ML-r2SCAN with HSE06's shift gives amorphous Ta$_{2}$O$_{5}$–Al$_{2}$O$_{3}$–SiO$_{2}$–ZrO$_{2}$ (67.3 mol% Ta$_{2}$O$_{5}$, 9.7 mol% Al$_{2}$O$_{3}$, 15.9 mol% SiO$_{2}$, 7.1 mol% ZrO$_{2}$) (remark: a learned potential made the glass; this method failed a lab check) a predicted Tauc bandgap E$_{g}$ of 4.8 eV.
ML-r2SCAN with HSE06's shift predicts that amorphous (P$_{2}$O$_{5}$)$_{0.369}$(SrO)$_{0.312}$(SiO$_{2}$)$_{0.27}$(La$_{2}$O$_{3}$)$_{0.05}$ (remark: a learned potential made the glass; this method failed a lab check) has a predicted Tauc bandgap E$_{g}$ of 7.0 eV.
ML-r2SCAN with HSE06's shift gives amorphous Hf$_{0.64}$Zr$_{0.36}$O$_{1.31}$N$_{0.46}$ (remark: a learned potential made the glass; this method failed a lab check) a predicted Tauc bandgap E$_{g}$ of 3.6 eV.
ML-r2SCAN with HSE06's shift predicts that amorphous Y57Sr25Mg18 oxide (remark: a learned potential made the glass; this method failed a lab check) has a predicted Tauc bandgap E$_{g}$ of 4.8 eV.